{"compound": "C15H11ClO4(102) slab", "space_group": "P21", "method": "ML-r2SCAN meta-GGA", "IP [eV]": 5.69}